{"formula": "MgNiP2S6", "sg": "P21", "xc": "ML-r2SCAN meta-GGA", "bulk modulus [GPa]": 30.1}